- C2H7N3S in P2_1/c: ML-HSE06 estimated minimum vertical gap between the valence and conduction bands 5.0 eV